Neural-network predictions for known or invented materials (not calculations):

Compound  Symmetry  Theory  Remark  Result
Sn(100) coating on NaF(001)  -  ML-r2SCAN+rVV10  this method failed a lab check  W_sep 0.25 J m-2
Zn3BeO4  P-43m, #215  ML-r2SCAN and r2SCAN+rVV10  -  static k value 8.5